Machine-learning estimates, not calculations

At the ML-predicted r2SCAN+rVV10 level, Pm-3m ScRh3(100) on F-43m BN(100) (remark: this method failed a lab check: work of separation) shows a work of interfacial separation of 3.5 J/m^2.
At the ML-predicted r2SCAN+rVV10 level, bcc vanadium(100)/titanium disilicide (010) [Fddd] shows a work of interfacial separation of 3.9 J/m^2.
At the ML-predicted r2SCAN+rVV10 level, the interface between copper(001) and Ti-ended Ti₂AlC(0001) (remark: this method has passed no lab check, and failed one on pairs that react) shows a work of separation (WoS) of 4.4 J/m^2.
According to ML-predicted r2SCAN+rVV10, Ni(111) on ZrO2-ended BaZrO3(001) (cubic perovskite structure) (remark: this method failed a lab check: a work of adhesion's change between two substrates) has a work of separation (WoS) of 1.5 J/m^2.
At the ML-predicted r2SCAN+rVV10 level, L10 NbIr(110)/α-Ta(111) shows a work of interfacial separation of 5.4 J/m^2.
According to ML-predicted r2SCAN+rVV10, P63/mmc Hf(0001) on P6/mmm ScB2(11-20) has a work of interfacial separation of 4.4 J/m^2.
At the ML-predicted r2SCAN+rVV10 level, tetragonal platinum(II) sulfide (101)/antifluorite potassium telluride (111) shows a work of interfacial separation of 0.4 J/m^2.
According to ML-predicted r2SCAN+rVV10, fluorite-type dysprosium dihydride (111)/hexagonal CaAgAs(101̄0) (remark: this method failed a lab check: work of separation) has a work of interfacial separation of 1.5 J/m^2.
At the ML-predicted r2SCAN+rVV10 level, tetragonal tungsten monoboride (001)/orthorhombic Cs₂P₃(001) (remark: this method failed a lab check: work of separation) shows a work of interfacial separation of 0.5 J/m^2.
According to ML-predicted r2SCAN+rVV10, P42/mnm ZnF2(100) on Pm-3m KMgF3(110) has a work of interfacial separation of 1.2 J/m^2.
At the ML-predicted r2SCAN+rVV10 level, perovskite potassium magnesium hydride (110)/orthorhombic antimony selenide (100) shows a work of interfacial separation of 0.4 J/m^2.
At the ML-predicted r2SCAN+rVV10 level, L12 VIr₃(111)/cubic calcium(111) shows a work of interfacial separation of 3 J/m^2.
According to ML-predicted r2SCAN+rVV10, hexagonal molybdenum diselenide (0001)/trigonal zirconium disulfide (0001) has a work of interfacial separation of 0.3 J/m^2.
At the ML-predicted r2SCAN+rVV10 level, orthorhombic cobalt monoboride (001)/Td-WTe₂(001) shows a work of interfacial separation of 1.2 J/m^2.
According to ML-predicted r2SCAN+rVV10, cubic Ir₃Ge₇(100)/kesterite Cu₂ZnGeTe₄(001) (remark: this method failed a lab check: work of separation) has a work of interfacial separation of 1.3 J/m^2.
At the ML-predicted r2SCAN+rVV10 level, monoclinic Zn₃Mo₂O₉(102̄)/orthorhombic calcium sulfate (010) shows a work of interfacial separation of 0.5 J/m^2.